# Approximate values from a learned model for possibly hypothetical materials

| formula | symmetry | system | functional | remark | result |
|---|---|---|---|---|---|
| Na(110)/V-terminated V3Si(001) (A15 structure) interface | - | - | ML-r²SCAN+rVV10 | this method failed a lab check | work of interfacial separation per unit area 1.31 J m⁻² |
| Tb2CoAlO6 | P21/c | - | ML-hybrid DFT (HSE06) | - | static relative permittivity 15.1 |
| tetragonal BaLi2GeS4 | I-4, No. 82 | - | ML-r²SCAN+rVV10 | - | estimated bandgap energy 2.86 eV |
| LiI(110) on a HfS2(0001) substrate | - | - | ML-r²SCAN+rVV10 with HSE06 band edges | - | ΔEv (LiI relative to HfS2) 0.62 eV |
| rhombohedral barium hexafluorotitanate | R-3m, No. 166 | evaluated at temperature T = 300 K | ML-DFT (r2SCAN) | - | isotopically pure lattice thermal conductivity 1.61 W/m-K |
| amorphous Al–Si–Y–O (17.7 at.% Al, 15.5 at.% Si, 3.7 at.% Y and 63.1 at.% O) | - | - | ML-DFT (r2SCAN) | a learned potential made the glass | formation energy -3.10 eV/atom |
| tetragonal Ga4Ni8N | P4/mmm, No. 123 | - | ML-DFT (r2SCAN) | - | bulk modulus K 197 GPa |
| WMoS4 | Cmm2 | interstitial H | ML-DD-RSH-CAM | further charges may be stable | ε(+1/0) − Ev 0.95 eV |
| tetragonal NbMgAgO4 | P4_122, No. 91 | - | ML-DFT (r2SCAN) | - | bulk modulus K 124 GPa |
| Si(110) contacted by MoNi3 | - | - | ML-r²SCAN with HSE06 band edges | this method failed a lab check | n-type barrier height 0.54 eV |
| PtSn on H-terminated diamond(001) | - | - | ML-DFT (r2SCAN) | - | areal energy density of the interface 1.27 J m⁻² |
| tetragonal NiCoIrNb | I-4m2, No. 119 | - | ML-DFT (r2SCAN) | - | bare plasma frequency ωpl 4.00 eV |